All results below come from a machine-learned surrogate that estimates what the named method would give; none is a calculation or measurement. Some random noise has been added.

Estimated pairwise binding energy for a complex of F at a site normally held by C and In at a site normally held by Si at nearest-neighbour separation in SiC (P63mc) (remark: all defects neutral) (ML-predicted HSE06): about 3.9 eV.
For the nearest-neighbour pair of an interstitial Ta atom and one C atom in an interstitial position in zinc-blende GaAs, the ML-predicted HSE06 binding energy (neutral pair relative to its separate neutral parts, positive if bound) is 2.8 eV.
Using ML-predicted HSE06, we find that the binding energy (drop in energy from two distant neutral defects to one neutral pair) for an interstitial Mn atom adjacent to interstitial Mn in zinc-blende ZnSe is about 2.7 eV.
For a system consisting of the O_N substitutional defect immediately neighbouring the C interstitial in cubic BN (remark: all defects neutral), the ML-predicted HSE06 defect-defect binding energy is 2.6 eV.
For the Ca-on-Mg substitution as a nearest neighbour of the V_Mg defect in MgO (Fm-3m), the ML-predicted HSE06 pair binding strength (energy by which the neutral pair lies below its separate neutral constituents) is about 0.8 eV.
Evaluating the pair binding energy (neutral charge states, negative if unbound) for the N_i defect and the Fe_Ga substitutional defect on neighbouring sites in GaAs with ML-predicted HSE06 gives 1.87 eV.
Going by ML-predicted HSE06, the pairing energy (isolated neutral defects minus neutral pair, positive if bound) for the Be-on-Al substitution next to Mo on the Al sublattice in α-Al2O3 should be 2.7 eV.
Based on ML-predicted HSE06, the binding energy (neutral pair relative to its separate neutral parts, positive if bound) for a single Zr interstitial directly beside a single Ti interstitial in C is estimated at 5.85 eV.
Result for a defect pair in wurtzite ZnO with the Au-on-Zn substitution next to Se occupying one O site, ML-predicted HSE06 level, neutral-pair binding energy (positive when the pair is more stable than its separate neutral parts): 0.9 eV.
Applied to a complex of the Mn_i defect and an interstitial vanadium atom at nearest-neighbour separation in BN (P63/mmc) (remark: all defects neutral), ML-predicted HSE06 gives the pair binding energy as 1.5 eV.
Turning to bulk 2H-WSe2 containing Ag on the W sublattice and La on the W sublattice as nearest neighbours (remark: all defects neutral), the ML-predicted HSE06 binding energy amounts to 0.8 eV.
Entry for GaN containing interstitial Ni and a single N interstitial as nearest neighbours (remark: all defects neutral): ML-predicted HSE06 defect-defect binding energy = about 2.9 eV.
This section concerns a complex of one Bi atom in place of a host As atom and the Ta interstitial at nearest-neighbour separation in zinc-blende AlAs, whose binding energy (energy released when two neutral defects form a neutral pair) in ML-predicted HSE06 is 0.8 eV.
Turning to a complex of an interstitial O atom and As at a site normally held by P at nearest-neighbour separation in zinc-blende InP, the ML-predicted HSE06 pair binding energy (neutral charge states, negative if unbound) amounts to about 0.5 eV.
The predicted pairing energy (isolated neutral defects minus neutral pair, positive if bound) for C at an interstitial site as a nearest neighbour of one Hf atom in place of a host Al atom in α-Al2O3, using ML-predicted HSE06, is 4.8 eV.
Note on the nearest-neighbour pair of vanadium on the N sublattice and the Zn-on-Si substitution in Si2N2O: neutral complex binding energy with ML-predicted HSE06 is about 3.4 eV.
ML-predicted HSE06 binding energy for one B atom in an interstitial position immediately neighbouring the As_O substitutional defect in β-Ga2O3 (remark: all defects neutral): 1.6 eV.
We consider one Re atom in place of a host Si atom with Bi substituting for O as its nearest neighbour in SiO2 (P3221), for which the ML-predicted HSE06 binding energy (separated minus paired, all defects neutral) is 2.2 eV.
